Estimated by a model fitted to DFT

At the ML-predicted HSE06 level, a single H interstitial and the Li interstitial side by side in monoclinic ZrO2 in P21/c shows an energy released by the reaction H_i(+1) + Li_i(+1) → H_i–Li_i(+2) of -0.04 eV.

At the ML-predicted HSE06 level, substitutional C on the Ga sublattice paired with a Lu atom occupying a Ga site in zinc-blende GaP shows a reaction energy gain for C_Ga(0) + Lu_Ga(0) → C_Ga–Lu_Ga(0) of 0.51 eV.

At the estimated r2SCAN level, the +1 state of mobile interstitial Pt in ZnS (zinc-blende) shows a migration energy of 0.54 eV.

According to ML-estimated r2SCAN, Ni interstitial in the +3 charge state in GaN (wurtzite) has a migration energy of 1.52 eV.